## CrSbSe (space group P213), N on Se's site
ML-r2SCAN with HSE06 band edges results
remark: further charges may be stable
acceptor ionization energy (-/0): 0.16 eV

## GdMoO4F (space group P21/c), substitutional Se impurity at the F site (Se_F)
ML-r2SCAN with HSE06 band edges results
remark: further charges may be stable
acceptor ionization energy (-/0): 3.19 eV

## Cu2HgGeS4 (space group Pmn21), substitutional N impurity at the S site (N_S)
ML-r2SCAN with HSE06 band edges results
remark: further charges may be stable
acceptor ionization energy (-/0): 0.26 eV

## NaK3SiO4 (space group I41/a), antisite K on the Si sublattice (K_Si)
ML-hybrid DFT (HSE06) results
remark: further charges may be stable
acceptor ionization energy (-/0): 2.03 eV

## ordered Mg0.8Zn0.2O (space group C2/m), substitutional Ga impurity at the Mg site (Ga_Mg)
ML-r2SCAN with HSE06 band edges results
remark: further charges may be stable
acceptor ionization energy (-/0): 5.06 eV

## Mg2ZnCu3O6 (space group Cm), substitutional Hf impurity at the Mg site (Hf_Mg)
ML-r2SCAN with HSE06 band edges results
remark: further charges may be stable
acceptor ionization energy (-/0): 2.60 eV

## HfOS (space group P213), substitutional Fe impurity at the Hf site (Fe_Hf)
ML-r2SCAN with HSE06 band edges results
remark: further charges may be stable
acceptor ionization energy (-/0): 0.55 eV

## Cd2ZnSe2S (space group Cmc21), substitutional Li impurity at the Zn site (Li_Zn)
ML-hybrid DFT (HSE06) results
remark: further charges may be stable
acceptor ionization energy (-/0): 0.10 eV

## MgGeSe2 (space group P-3m1), antisite Se on the Mg sublattice (Se_Mg)
ML-r2SCAN+rVV10 with HSE06 band edges results
remark: further charges may be stable
acceptor ionization energy (-/0): 0.53 eV

## Na2LaScS4 (space group P21/c), substitutional Th impurity at the La site (Th_La)
ML-hybrid DFT (HSE06) results
remark: further charges may be stable
acceptor ionization energy (-/0): 3.03 eV

## LaSc3As3S12 (space group P-1), substitutional Mg impurity at the La site (Mg_La)
ML-hybrid DFT (HSE06) results
remark: further charges may be stable
acceptor ionization energy (-/0): 0.50 eV

## YBO2Se (space group Cmc21), Be on B's site
ML-r2SCAN with HSE06 band edges results
remark: further charges may be stable
acceptor ionization energy (-/0): 0.27 eV

## ordered MgTe0.75S0.25 (space group Pmn21), Te-site vacancy (V_Te)
ML-hybrid DFT (HSE06) results
remark: further charges may be stable
acceptor ionization energy (-/0): 3.07 eV

## AgVO3·H2O (space group Pnma), substitutional N impurity at the O site (N_O)
ML-r2SCAN+rVV10 with HSE06 band edges results
remark: further charges may be stable
acceptor ionization energy (-/0): 1.40 eV

## ordered GaSb0.25P0.75 (space group P-43m), P self-interstitial (P_i)
ML-hybrid DFT (HSE06) results
remark: further charges may be stable
acceptor ionization energy (-/0): 0.73 eV

## Ag2AlBO4 (space group I-4), substitutional C impurity at the O site (C_O)
ML-hybrid DFT (HSE06) results
remark: further charges may be stable
acceptor ionization energy (-/0): 1.93 eV

## Ca3Ga2P4 (space group C2/c), substitutional C impurity at the P site (C_P)
ML-hybrid DFT (HSE06) results
remark: further charges may be stable
acceptor ionization energy (-/0): 0.02 eV

## ScTaO4 (space group P2/c), Ta self-interstitial (Ta_i)
ML-DD-RSH-CAM results
remark: further charges may be stable
acceptor ionization energy (-/0): 5.70 eV

## SrFeTaO5 (space group Pn-3m), substitutional N impurity at the O site (N_O)
ML-DD-RSH-CAM results
remark: further charges may be stable
acceptor ionization energy (-/0): 2.51 eV

## Cd4Ga6Se9S3 (space group P-1), S-site vacancy (V_S)
ML-r2SCAN with HSE06 band edges results
remark: further charges may be stable
acceptor ionization energy (-/0): 1.89 eV

## Sr6Sm2Nb3Ga3O21 (space group C2), antisite Nb on the Ga sublattice (Nb_Ga)
ML-r2SCAN with HSE06 band edges results
remark: further charges may be stable; 4f levels left out
acceptor ionization energy (-/0): 4.22 eV

## Ca4Sn3GeF24 (space group P63), substitutional Al impurity at the Ge site (Al_Ge)
ML-DD-RSH-CAM results
remark: further charges may be stable
acceptor ionization energy (-/0): 4.55 eV

## BeScF5 (space group C2/c), Sc on Be's site
ML-hybrid DFT (HSE06) results
remark: further charges may be stable
acceptor ionization energy (-/0): 8.37 eV

## HfSe3 (space group P21/m), P on Se's site
ML-DD-RSH-CAM results
remark: further charges may be stable
acceptor ionization energy (-/0): 0.50 eV

## TaI2Cl2 (space group Immm), substitutional O impurity at the Cl site (O_Cl)
ML-hybrid DFT (HSE06) results
remark: further charges may be stable
acceptor ionization energy (-/0): 1.14 eV

## orthorhombic platinum tetrafluoride (space group Fdd2), substitutional dysprosium on the platinum site
ML-r2SCAN with HSE06 band edges results
remark: further charges may be stable; 4f levels left out
acceptor ionization energy (-/0): 1.31 eV

## MgGa2GeN4 (space group I-42m), antisite Ga on the Ge sublattice (Ga_Ge)
ML-r2SCAN with HSE06 band edges results
remark: further charges may be stable
acceptor ionization energy (-/0): 0.74 eV

## KAsF6 (space group R-3m), substitutional Si impurity at the As site (Si_As)
ML-r2SCAN with HSE06 band edges results
remark: further charges may be stable
acceptor ionization energy (-/0): 3.73 eV

## Na2W2O7 (space group Pnc2), Na-site vacancy (V_Na)
ML-hybrid DFT (HSE06) results
remark: further charges may be stable
acceptor ionization energy (-/0): 0.62 eV

## GeSe2 (space group Fdd2), Al on Ge's site
ML-r2SCAN+rVV10 with HSE06 band edges results
remark: further charges may be stable
acceptor ionization energy (-/0): 0.70 eV

## CuRhO2 (space group R-3m), Co on Rh's site
ML-r2SCAN with HSE06 band edges results
remark: further charges may be stable
acceptor ionization energy (-/0): 1.38 eV

## SrS (space group Fm-3m), substitutional N impurity at the S site (N_S)
ML-hybrid DFT (HSE06) results
remark: further charges may be stable
acceptor ionization energy (-/0): 1.85 eV